# Predictions of a model fitted to DFT for materials that may not exist

amorphous Hf0.9Sc0.1O1.95/SiGe3 interface by ML-r²SCAN with hybrid band edges (remark: a learned potential made the glass; this method failed a lab check) => conduction band offset (CBO, barrier for electrons) 2.4 eV
amorphous Zr0.8Dy0.2O1.9 on GaP by ML-r²SCAN with hybrid band edges (remark: a learned potential made the glass; this method failed a lab check; 4f levels left out) => conduction band offset (CBO, barrier for electrons) 1.0 eV
amorphous Sc0.9Mg0.1O1.45/WS2 monolayer interface by ML-r²SCAN with hybrid band edges (remark: a learned potential made the glass; this method failed a lab check) => conduction band offset (CBO, barrier for electrons) 2.5 eV
amorphous Ta1O2.14N0.24 on Si by ML-r²SCAN with hybrid band edges (remark: a learned potential made the glass; this method failed a lab check) => conduction band offset (CBO, barrier for electrons) 0.5 eV
amorphous Ba0.7Ta0.3O1.45/GaN interface by ML-r²SCAN with hybrid band edges (remark: a learned potential made the glass; this method failed a lab check) => conduction band offset (CBO, barrier for electrons) 1.5 eV
amorphous Al0.6Zr0.4O1.7 on monolayer MoTe2 by ML-r²SCAN with hybrid band edges (remark: a learned potential made the glass; this method failed a lab check) => conduction band offset (CBO, barrier for electrons) 1.5 eV
amorphous SiO1.71N0.19/InGaAs2 interface by ML-r²SCAN with hybrid band edges (remark: a learned potential made the glass; this method failed a lab check) => conduction band offset (CBO, barrier for electrons) 4.5 eV
amorphous Nb0.9Hf0.1O2.45/InGaAs2 interface by ML-r²SCAN with hybrid band edges (remark: a learned potential made the glass; this method failed a lab check) => conduction band offset (CBO, barrier for electrons) 1.5 eV
amorphous Sn0.8La0.2O1.38N0.35/GaN interface by ML-r²SCAN with hybrid band edges (remark: a learned potential made the glass; this method failed a lab check) => conduction band offset (CBO, barrier for electrons) -0.6 eV
amorphous Si0.6Al0.4O0.72N0.72/MoS2 monolayer interface by ML-r²SCAN with hybrid band edges (remark: a learned potential made the glass; this method failed a lab check) => conduction band offset (CBO, barrier for electrons) 2.2 eV
amorphous Zr0.7La0.3O1.85/GaN interface by ML-r²SCAN with hybrid band edges (remark: a learned potential made the glass; this method failed a lab check) => conduction band offset (CBO, barrier for electrons) 1.5 eV
amorphous AlO0.91N0.39/InGaAs2 interface by ML-r²SCAN with hybrid band edges (remark: a learned potential made the glass; this method failed a lab check) => conduction band offset (CBO, barrier for electrons) 2.6 eV